Task: estimate the ML-r2SCAN result for Zn3ZrTb (Cmcm, no. 63).
Answer: mass per unit volume 7.66 g/cc

Task: estimate the ML-r2SCAN result for Zr4Zn2Co4As8Pd3O (Cm, no. 8).
Answer: estimated Eg (with SOC) 0.00 eV

Q: What does ML-r2SCAN give for Hf2WTaGaSi (C2)?
A: The net magnetization is 0.000 Bohr magnetons per atom.

Task: estimate the ML-r2SCAN+rVV10 result for NiHf2 (P-3m1, no. 164).
Answer: magnitude of the spin polarization at the Fermi level 2.7 %